Al6Ba2O11 in Pnnm, aluminum self-interstitial; ML-r2SCAN with HSE06 band edges (remark: further charges may be stable); (+1/0) charge transition level above the VBM: 5.47 eV
Cu2Ga13Zn3Sc4 in R3m; ML-r2SCAN, quasi-harmonic to first order; mean linear thermal expansion coefficient at 300 K from r2SCAN: 16.4 ppm/K
SnAgFe2(10-12) slab in P63/mmc; an ML model of the study of adsorption in HSE06+D4 (starting from r2SCAN+rVV10's structures); O adsorption energy (HSE06+D4): -0.27 eV
Li2Zn2O3 in R-3m; ML-r²SCAN; bulk modulus: 131 GPa
SrNi2As2 in I4/mmm, (001) surface; ML-r²SCAN; ΔE_C* (r2SCAN): 3.64 eV
MgV2O6(001)/Si(110) stack, coincidence cell 3; ML-r2SCAN+rVV10 (remark: this method failed a lab check); ideal work of separation (W_sep): 1.00 J/m²
Al4Ir3CoLa2 in P-4m2; ML-r²SCAN; predicted band-gap energy: 0.00 eV
HfNi2Si2 on SiGe(110); ML-r²SCAN; interface energy: 1.32 J/m²
PtS2(0001)/tetragonal ZrO2(101) heterojunction, coincidence cell 2; ML-r2SCAN+rVV10 with HSE06 band edges; E_v(film) - E_v(substrate): 2.14 eV
Mo2Ti3Ba10Cl18O3F16 in R3, evaluated at temperature T = 300 K; ML-r²SCAN; phonon thermal conductivity of the isotopically pure crystal: 0.72 W m-1 K-1
CdPd5S in R3m; ML-r²SCAN; room-temperature resistivity: 34.5 uOhm cm
amorphous SiO2/HfO2 with an oxide layer of 75% B and 25% Ac; ML-r²SCAN (remark: a learned potential made the glass; this method failed a lab check; the HfO2 is largely crystalline); threshold voltage shift: -0.379 V
PbS(100)/4H SiC(10-10) heterojunction; ML-r2SCAN+rVV10 with HSE06 band edges; E_v(film) - E_v(substrate): 1.30 eV
Nb3TeBrCl6 in P3m1, temperature: 300; ML-r2SCAN+rVV10; average LTC at 300 K excluding isotope scattering, from r2SCAN Boltzmann transport calculations: 5.0 W m-1 K-1
In0.75Ga0.25As/AlAs0.75P0.25 on GaAs(001); ML-HSE06 with spin–orbit coupling (remark: this method failed a lab check); E_c(second layer) - E_c(first layer): 0.56 eV
Bi2Ga2Zn in P4/mbm; ML-r²SCAN; ΔH_f: 0.18 eV per atom
CaAlO4B in Ccc2, lithium at the calcium position; ML-r2SCAN with HSE06 band edges (remark: further charges may be stable); (0/-1) charge transition level above the VBM: 2.12 eV
Hf5PdMg6Br36 in P321, iron at the magnesium position; an ML model of the study of a defect (r2SCAN+rVV10, against HSE06's band edges, with one trapped carrier's self-interaction removed) (remark: further charges may be stable); E_f(defect) at E_F = (E_V + E_C)/2 for the most favorable chemical potentials: 0.20 eV
MgPb on amorphous HfO2 with 2 O/nm² between them; ML-r²SCAN (remark: a learned potential made the glass; this method failed a lab check); effective work function (EWF): 3.61 eV
Ca4SiTe2 in I-42d; ML-r²SCAN; predicted band-gap energy: 1.38 eV
Gd7Ag3SnHg21 in P63/mmc; ML-HSE06; predicted band-gap energy: 0.00 eV
IrCo2Mo in Cmcm; ML-r²SCAN; bulk modulus: 262 GPa
Nb(110) deposited on GaPO4(01−12); ML-r2SCAN+rVV10 with HSE06 band edges; electron barrier height: 2.28 eV
tetragonal WCaO4, oxygen self-interstitial; ML-HSE06 (remark: further charges may be stable); (+1/0) charge transition level above the VBM: 1.09 eV
Ni in Im-3m, dilute Al solute; ML-r²SCAN; impurity solution energy relative to its pure element: -1.56 eV
SrSb2O6 in P63/mcm; ML-r²SCAN; electronic contribution to the dielectric constant: 3.21
CaDy2Pd3Au3 in P-62m, (20-21) surface; ML-r²SCAN; specific surface energy: 1.08 J/m²
Na4Ba2SrAs4 in Pm; ML-r2SCAN+rVV10; ΔH_f: -0.97 eV per atom
K2SiF6(111)/Ag2O(110) heterojunction; ML-r2SCAN+rVV10 with HSE06 band edges; E_v(film) - E_v(substrate): -5.25 eV
β-(AlxGa1−x)2O3 (x = 0.375)–β-AlxIn1−xGaO3 (x = 0.75) heterointerface on β-Al0.5In0.25Ga1.25O3(010); an ML model of a dielectric-dependent hybrid with spin–orbit coupling (remark: this method failed a lab check); E_c(second layer) - E_c(first layer): -0.24 eV
amorphous SiO2/HfO2 with an oxide layer of 75% Sr and 25% Dy; ML-r²SCAN (remark: a learned potential made the glass; this method failed a lab check; the HfO2 is largely crystalline); threshold voltage shift: -1.004 V
Ti2Pt(0001) slab in P-3m1; an ML model of the study of adsorption in HSE06+D4 (starting from r2SCAN's structures); H adsorption energy (HSE06+D4): -0.86 eV